Estimates for ideal, clean interfaces

cubic LaPd₃(100)/cubic Li₂AgSb(100) interface | ML-estimated r²SCAN+rVV10 (remark: this method failed a lab check: work of separation) | work of separation 2.2 J/m²
cubic LaTe(100)/hexagonal CuS(0001) interface | ML-estimated r²SCAN+rVV10 | work of separation 2.27 J/m²